These calculated values have been blurred a little, so none is exact

{"formula": "diamond cubic Si", "sg": "Fd-3m", "case": "Ga at a site normally held by Si with the Sb-on-Si substitution as its nearest neighbour", "xc": "approximate HSE06", "binding energy (positive if they attract) (Ga_Si(-1) + Sb_Si(+1) → Ga_Si–Sb_Si(0)) [eV]": 0.37}
{"formula": "SiGe, ordered as zinc blende (the real alloy is random)", "case": "first-neighbour pair formed by P occupying one Si site and a vacancy on the Si sublattice", "xc": "approximate HSE06", "remark": "P_Si–v_Si(-2) can rearrange into a lower defect; P_Si–v_Si(-3) can rearrange into a lower defect; P_Si–v_Si can rearrange into a lower defect", "position of the -2/-3 level above the VBM [eV]": 1.08}
{"formula": "4H-SiC", "case": "N-on-C substitution with one C atom in place of a host Si atom as its nearest neighbour", "xc": "approximate HSE06", "binding energy (attraction positive) for C_Si(0) + N_C(+1) → C_Si–N_C(+1) [eV]": 0.36}
{"formula": "m-HfO2", "case": "S substituting for O directly beside a single Y atom replacing Hf", "xc": "approximate HSE06", "remark": "a level of S_O–Y_Hf may be missing", "transition level above valence band (+1/-1) [eV]": 2.38}
{"formula": "α-Al2O3", "case": "Y replacing an Al atom next to a vacancy on the Al site", "xc": "approximate HSE06", "remark": "the host may rearrange around Y_Al–v_Al(+3); Y_Al–v_Al(+2) can rearrange into a lower defect; the host may rearrange around Y_Al–v_Al(+2); Y_Al–v_Al can rearrange into a lower defect", "transition level above valence band (+3/+2) [eV]": 0.32}
{"formula": "CaF2", "sg": "Fm-3m", "case": "Na on Ca's site next to a vacancy of Ca", "xc": "approximate HSE06", "remark": "Na_Ca–v_Ca(-3) may not be converged", "association energy for Na_Ca(-1) + v_Ca(-2) → Na_Ca–v_Ca(-3) [eV]": -0.97}
{"formula": "tetragonal SrTiO3", "sg": "I4/mcm", "case": "one Al atom in place of a host Ti atom adjacent to Sc at a site normally held by Ti", "xc": "approximate HSE06", "remark": "sensitive to the host's soft mode; the perfect host can distort, which the reference lacks; the host may rearrange around Al_Ti–Sc_Ti(0)", "transition level above valence band (0/-2) [eV]": 0.74}
{"formula": "rutile GeO2", "case": "substitutional aluminum on the germanium sublattice paired with a nitrogen atom occupying an oxygen site", "xc": "approximate HSE06", "remark": "Al_Ge–N_O(+4) may not be converged; the host may rearrange around N_O(+4)", "defect-pair binding energy for Al_Ge(0) + N_O(+4) → Al_Ge–N_O(+4) [eV]": 3.23}
{"formula": "Cu", "sg": "Fm-3m", "case": "Ag migration by the vacancy mechanism, fcc, on Cu's site, paired with a vacancy of Cu", "xc": "approximate r2SCAN", "rate-limiting migration barrier (in all three dimensions) [eV]": 1.07}
{"formula": "wurtzite GaN", "case": "vacancy on the Ga site paired with a F interstitial", "xc": "approximate HSE06", "remark": "v_Ga–F_i can rearrange into a lower defect; F_i can rearrange into a lower defect", "binding energy (positive if they attract) (v_Ga(-1) + F_i(-1) → v_Ga–F_i(-2)) [eV]": 1.68}
{"formula": "α-quartz SiO2", "case": "Cr_i in charge state +2, unpaired electrons: 4", "xc": "approximate HSE06", "migration barrier (along [0 0 1]) [eV]": 0.59}
{"formula": "cuprite Cu2O", "case": "Zn occupying one Cu site with Na occupying one Cu site as its nearest neighbour", "xc": "approximate HSE06", "stabilization energy of the pair in Na_Cu(0) + Zn_Cu(-1) → Na_Cu–Zn_Cu(-1) [eV]": 0.19}
{"formula": "monoclinic Ga2O3", "case": "nearest-neighbor pair of silicon on the gallium site and an iron atom occupying a gallium site", "xc": "approximate HSE06", "energy of the +1/0 transition below the conduction band bottom [eV]": 0.93}
{"formula": "2H-MoS2", "case": "N in place of one S atom next to P substituting for S", "xc": "approximate HSE06", "pair binding energy for a Fermi level at the valence band's top [eV]": 0.01}
{"formula": "ZnS", "case": "+1 state of diffusing Ni interstitials, zinc-blende, unpaired electrons: 1", "xc": "approximate r2SCAN", "remark": "The lowest form's or the saddle's largest moves, in the smaller cell and then in HSE06, add up to over 0.8 Å, so HSE06's value is less sure", "energy barrier for diffusion (excluding formation) (in all three dimensions) [eV]": 0.78}
{"formula": "InGaZnO4", "sg": "P2/m", "case": "F substituting for O paired with a Hf atom occupying an In site, an ordered alloy", "xc": "approximate HSE06", "binding energy at E_F = the valence band's top [eV]": -0.31}
{"formula": "zinc-blende GaP", "case": "interstitial Ar in charge state 0", "xc": "approximate HSE06", "migration energy (in all three dimensions) [eV]": 0.95}
{"formula": "HfSiO4", "sg": "I41/amd", "case": "nearest-neighbour pair of a vacancy left by a missing Si atom and substitutional Ti on the Hf site", "xc": "approximate HSE06", "remark": "Ti_Hf–v_Si(-4) may not be converged; the host may rearrange around Ti_Hf–v_Si(-5); Ti_Hf–v_Si(-5) may not be converged; Ti_Hf–v_Si can rearrange into a lower defect", "E(-4/-5) − E_VBM [eV]": 5.66}
{"formula": "wurtzite AlN", "case": "Hf_Al-Si_Al complex", "xc": "approximate HSE06", "reaction energy gain for Hf_Al(-1) + Si_Al(+1) + e⁻ → Hf_Al–Si_Al(-1) [eV]": 1.82}
{"formula": "β-Si3N4", "case": "H interstitial", "xc": "approximate HSE06", "charge transition level (+1/-1) below the conduction band minimum [eV]": 2.6}
{"formula": "bulk 2H-WS2", "case": "Nb at a W site paired with the W vacancy", "xc": "approximate HSE06", "binding energy for all-neutral constituents [eV]": 0.49}
{"formula": "Ge", "sg": "Fd-3m", "case": "interstitial Zr carrying total charge +2, diamond-cubic, unpaired electrons: 2", "xc": "approximate HSE06", "energy barrier for diffusion (excluding formation) (in all three dimensions) [eV]": 2.52}
{"formula": "bixbyite In2O3", "case": "Si in place of one In atom beside C replacing an O atom", "xc": "approximate HSE06", "remark": "C_O–Si_In(+3) has rearranged away from the named sites", "binding energy in the neutral charge state [eV]": 1.47}
{"formula": "Hf0.5Zr0.5O2 in hafnia's polar orthorhombic form, with Hf and Zr in alternate (001) planes", "case": "interstitially diffusing Na in the +1 charge state", "xc": "approximate HSE06", "migration barrier (along [1 0 0]) [eV]": 1.69}